Output of a DFT surrogate for known or invented materials:

When Cu2MgO4 (I41/a) is calculated with ML-DFT (r2SCAN), the maximum polar LO phonon wavenumber is 710 1/cm.